amorphous SiO2/HfO2 with an oxide layer of 75% Ho and 25% Lu by ML-DFT (r2SCAN) (remark: a learned potential made the glass; this method failed a lab check; the HfO2 is largely crystalline) -> ΔVth -0.31 V
NiAs2/AlN (10-10) Schottky junction by ML-r2SCAN with HSE06 band edges (remark: this method failed a lab check) -> ΦBn 2.7 eV
Ba3SbP3 [P21/c], (001) surface, from the bulk band edges by ML-hybrid DFT (HSE06) -> E_vac − E_VBM 3.2 eV
junction between InGaAs (12.5% In) and Zn0.8125Mg0.1875S0.75Te0.25, pseudomorphic on InP(110) by ML-HSE06 + spin-orbit coupling (remark: this method failed a lab check) -> CBO (Zn0.8125Mg0.1875S0.75Te0.25 relative to In0.125Ga0.875As) 0.5 eV
amorphous Te-Ge-S-Sn (30 at.% Ge, 11 at.% S and 8 at.% Sn, balance Te) by ML-r2SCAN+rVV10 (remark: a learned potential made the glass) -> mass density (ρ) 5.3 g cm⁻³
amorphous tantalum zirconium oxide (Ta0.79Zr0.21O2.395) by ML-DFT (r2SCAN) (remark: a learned potential made the glass) -> total dielectric constant (electronic + ionic) 20
tetragonal Tl4CaTe3 [#140] by ML-r2SCAN+rVV10 -> predicted Eg 0.4 eV
Pt alloyed with Re (T = 700 K) by ML-DFT (r2SCAN) -> free energy of grain boundary segregation 0.0 eV
rhombohedral Mg3Sc2N4 [#166] by ML-DFT (r2SCAN) -> predicted Eg 1.3 eV
tetragonal Sn (elemental tin) [#141], Ge at infinite dilution by ML-DFT (r2SCAN) -> heat of solution with respect to the pure elemental solute 0.5 eV
amorphous Mg64As36 oxide by an ML model of a learned potential -> mass density (ρ) 3.5 g cm⁻³
orthorhombic YSnSe3 [#44] by ML-DFT (PBEsol) -> bulk elastic modulus 33 GPa